Estimates, from a fitted model

Columns: ML-estimated band gap [eV]; ML-estimated θ_D [K]; ML-estimated average volume per atom [Å³]; ML-estimated highest phonon frequency [THz]
Rb2SnBr5.69I0.31: 2.49 130 34.9 6.5
K0.88Na0.12AsSe2: 1.90 160 29.4 8.4
Ca2ZnTeO1.68S4.32: 2.28 280 21.3 20
LiC3: 3.31 570 10.05 61
Ga1.48As0.52Te0.3: 0.83 260 23.4 7.9
Sn0.77Ca0.23S: 1.18 250 24.2 8.0
NiGa2Se4 [P-3m1]: 1.17 210 22.3 9.6
In2CoSbTe6 [P21/m]: 0.43 170 29.5 6.2
LiH0.99F0.01: 5.82 980 8.51 20
SrSm2Ti3O10: 3.34 520 12.29 24
Sr0.9Ca2.1N2 [Ia-3]: 2.00 380 19.35 14
BaMnH9: 2.61 350 9.97 60
AgEuSiS4: 1.91 230 21.9 16
Sr3In2As4: 0.81 240 28.3 6.6
Sr3N0.92O0.06Sb0.98Cr0.02: 1.10 290 27.6 8.8
NaSb3PbO6: 2.80 220 17.32 21